A fitted model's guesses for materials that may not exist.

Al4Mg2Sr3 [C2/m, no. 12] was studied in ML-r2SCAN, where its heat of formation equals -0.19 eV atom⁻¹.
amorphous 82.2Ta2O5–13.1SiO2–4.7Bi2O3 (mol%) was studied in ML-r²SCAN with HSE06's shift (remark: a learned potential made the glass; this method failed a lab check), where its predicted optical band gap (Tauc) equals 4.65 eV.
Within ML-r²SCAN+rVV10 with HSE06 band edges, Fe on Al's site in CuAl2AsTe2 [I-4m2] (in the growth that favours it most) (remark: further charges may be stable) is found to have a midgap formation energy of 0.51 eV.
Within ML-r2SCAN, Ga3AsS3 [R3c] (remark: without LO-TO splitting) is found to have a highest Γ-point phonon frequency of 380 cm⁻¹.
The (101) surface of SrZrP2O8 [C2/m, no. 12] (from the bulk band edges) was studied in ML-r2SCAN, where its IP equals 7.86 eV.
Within ML-DD-RSH-CAM, Mg on Ca's site in Ca2Y2O5 [C2/m] (remark: further charges may be stable) is found to have an acceptor ionization energy (0/1-) of 6.35 eV.
Within ML-r2SCAN, the crystalline TiV–amorphous SiO2 interface (remark: a learned potential made the glass; this method failed a lab check) is found to have an effective work function of 3.71 eV.
Within an ML model of a dielectric-dependent hybrid+SOC, the NaTaO3/LaAlO3 heterojunction on a (001) LSAT substrate (remark: this method failed a lab check) is found to have a CBM of LaAlO3 relative to NaTaO3 of 1.29 eV.